Estimates, from a fitted model

For each compound: ML-estimated band gap [electron-volts]; ML-estimated modulus of rigidity [GPa]
Mn0.75Cu0.25F2 = 4.72, 31
CsPb0.34Sn0.66I3 = 1.30, 7.4
Ca2YPO6 = 6.33, 66
CeZn4Co5PdO15 = 1.31, 74
Na2Sr2(SO4)3 = 7.45, 24
GeSb1.2Bi0.8Te4 = 0.28, 20
InBiS3 = 1.39, 21
BaBiCuS3 = 1.28, 24
Sm3Eu(SeO)3 = 1.25, 37
LiAlP2O7 = 8.44, 63
Rb0.4Cs0.6F = 9.78, 11
ReBr0.62Cl2.48 = 1.82, 6.8
In0.7Ga1.3O3 = 3.80, 76
Sn0.8Ca0.2S = 1.20, 24
Ni0.98Nb0.02O = 3.74, 90
P2_1/m Y1.4Sc0.6S3 = 2.16, 34